| Crystal | Space group | Case | Method | Remark | Result |
|---|---|---|---|---|---|
| (311) Sc$_{6}$Os$_{6}$Ga$_{17}$ surface | Fm$\bar{3}$m | - | ML-r²SCAN | - | γ$_{surf}$ 1.6 J/m^2 |
| Co$_{3}$Al on top of a-SiO$_{2}$ | - | - | ML-r²SCAN | a learned potential made the glass | unrelaxed W$_{ad}$ 0.9 J/m^2 |
| (10$\bar{2}$) Ba$_{2}$Zn(OH)$_{6}$ surface | P2$_{1}$/c | from the bulk band edges | ML-HSE | - | IP 5.7 eV |
| ZrSiSe/monolayer ZrS$_{3}$ | - | - | ML-r2SCAN+rVV10 | - | work per unit area to rigidly separate the interface 0.3 J/m^2 |
| GaIn$_{2}$AsS$_{6}$ | Cm | - | ML-DD-RSH-CAM with spin-orbit coupling | - | estimated bandgap energy 2.3 eV |
| RhIrP | P4/nmm | - | ML-r²SCAN | - | bulk modulus K 267 GPa |
| Ru(10$\bar{1}$1)/monolayer PdSe$_{2}$ | - | - | ML-r2SCAN+rVV10 with HSE06 band edges | this method failed a lab check | Schottky barrier Φ$_{n}$ 1.1 eV |
| SrAl(BO3)F2 | P-62c | at 300 K | ML-r²SCAN | - | κ$_{L}$ (isotopically pure) 1.8 W/mK |
| Zr$_{9}$Ta$_{2}$Pt$_{4}$C$_{4}$ | R3m | neutral carbon vacancy, C-rich | ML-r²SCAN | - | E$_{f}$ 2.4 eV |
| a-YAlCaON (36.3 at.% Y, 9.4 at.% Al, 1.4 at.% Ca, 18.5 at.% O and 34.4 at.% N) | - | - | ML-r2SCAN with HSE06's shift | a learned potential made the glass; this method failed a lab check | estimated optical band gap (Tauc) 3.0 eV |
| C14H14F3NO2 | P42/mnm | - | ML-r2SCAN+rVV10 | - | effective mass of electrons 7 m0 |
| NaBiS$_{2}$ (sodium bismuth disulfide) | P$\bar{1}$ | - | ML-r²SCAN | without LO-TO splitting | maximum zone-center phonon frequency (no LO-TO splitting) 272 cm^-1 |
| Pm-3m VIr3(100) on Pm-3m RbHgF3(110) | - | - | ML-r2SCAN+rVV10 | this method failed a lab check | interfacial work of separation 2.6 J/m^2 |
| NiP2Se6 | C2 | - | ML-r2SCAN+rVV10 | - | effective mass of electrons 1.0 m0 |
| Y2C on 4H-SiC(0001) | - | - | ML-r²SCAN | - | interface energy 1.0 J/m^2 |
| ZrTiIr$_{2}$Al$_{2}$ | I$\bar{4}$2d | - | ML-r²SCAN | - | bulk modulus K 176 GPa |
| Cs$_{2}$Rb$_{2}$Ru$_{4}$O$_{13}$ | F$\bar{4}$3m | - | ML-r²SCAN | - | shear modulus 25 GPa |
| BaPbCr$_{2}$O$_{5}$ | P4/nmm | - | ML-r2SCAN+U | - | bulk modulus K 100 GPa |
| Pt(001) deposited on Al-terminated Ti$_{3}$AlC$_{2}$(0001) (312 MAX structure) | - | - | ML-r2SCAN+rVV10 | this method failed a lab check | interfacial work of separation 5.2 J/m^2 |
| NaSnO$_{2}$ | Fd$\bar{3}$m | - | ML-r²SCAN | - | estimated bandgap energy 0.0 eV |
| Ba$_{3}$S$_{4}$I$_{2}$ | C2/c | tellurium substitutional on iodine | ML-HSE | further charges may be stable | (+1/0) thermodynamic transition level above the valence band edge 0.8 eV |
| Ge$_{3}$Te$_{5}$S | P2$_{1}$/c | - | ML-G0W0 with spin-orbit coupling | - | estimated bandgap energy 1.0 eV |
| amorphous Ni61Nb20La19 oxide | - | - | ML-r2SCAN+rVV10 | a learned potential made the glass | density (d) 5.7 g/cm^3 |
| Sr$_{2}$GaNbO$_{6}$ | I4/m | cobalt substitutional on niobium | ML-r2SCAN with HSE06 band edges | further charges may be stable | acceptor ionization energy (0/-1) 1.3 eV |
| (110) Nd$_{3}$CoO$_{6}$ surface | Cmc2$_{1}$ | from the bulk band edges | ML-HSE | 4f levels left out | IP 5.5 eV |
| a-PHfBON (17 at.% P, 9.8 at.% Hf, 5.9 at.% B, 59.9 at.% O and 7.4 at.% N) | - | - | ML-r2SCAN+rVV10 | a learned potential made the glass | elastic modulus (E) 73 GPa |
| Sr2PtAl | Amm2 | - | ML-r²SCAN | - | shear modulus 16 GPa |
| crystalline Mo$_{3}$WN$_{4}$ on top of a-HfO$_{2}$, interfacial oxygen 7 nm⁻² | - | - | ML-r²SCAN | a learned potential made the glass; this method failed a lab check | WF_eff 5.3 eV |
| CsCd$_{2}$F$_{5}$·2H$_{2}$O | Immm | - | ML-HSE | - | estimated bandgap energy 5.5 eV |
| Sr$_{3}$TaMn$_{4}$FeO$_{14}$ | C2/c | - | ML-HSE | - | estimated bandgap energy 1.3 eV |
| Ba$_{3}$Sr$_{3}$Ni$_{3}$Ge$_{5}$ | P$\bar{6}$m2 | - | ML-r²SCAN | - | average linear thermal expansion coefficient at 300 K 15 ppm/K |
| (001) Fe$_{4}$Ni$_{5}$ surface | P4/mmm | - | ML-r²SCAN | - | WF 4.4 eV |